Estimates for ideal, clean interfaces

According to ML-r2SCAN+rVV10, the hexagonal Tm(101̄1)/cubic Pt(100) interface has a W_sep of 5.66 J/m².

According to ML-r2SCAN+rVV10, the hexagonal Be(0001)/tetragonal AgGaSe₂(101) interface (remark: this method failed a lab check: work of separation) has a W_sep of 1.13 J/m².

At the ML-r2SCAN+rVV10 level, the trigonal CaMg₂Bi₂(101̄1)/cubic CdF₂(110) interface shows a W_sep of 1.27 J/m².

According to ML-r2SCAN+rVV10, the cubic ScAl₃(110)/cubic Th(110) interface has a W_sep of 2.43 J/m².

At the ML-r2SCAN+rVV10 level, Pnma Pt3Ge2(001) on Imm2 Cu2SnTe3(101) shows a W_sep of 1.09 J/m².

At the ML-r2SCAN+rVV10 level, the cubic ErMg(110)/tetragonal MgF₂(110) interface (remark: this method failed a lab check: work of separation) shows a W_sep of 1.05 J/m².

According to ML-r2SCAN+rVV10, the tetragonal ScPO₄(100)/tetragonal HfSiO₄(100) interface has a W_sep of 2.36 J/m².

At the ML-r2SCAN+rVV10 level, Cmcm NiB(010) on Cmcm CaAg(010) shows a W_sep of 2.01 J/m².